Surrogate-model predictions

Crystal, Method, Remark, Work of separation W_sep [J/m²]
Ta(110) on top of α-MoB-structured WB(110), ML-estimated r²SCAN+rVV10, "this method has passed no lab check, and failed one on pairs that react", 4.97
monoclinic SrGa₄O₇(100) on cubic CsPbBr₃(100), ML-estimated r²SCAN+rVV10, -, 0.97
monoclinic Ta₂Se₃(10-1) on monoclinic ScNbO₄(010), ML-estimated r²SCAN+rVV10, this method failed a lab check: work of separation, 0.34
orthorhombic Cu₂GeTe₃(010) on tetragonal Nb₅Te₄(100), ML-estimated r²SCAN+rVV10, -, 0.37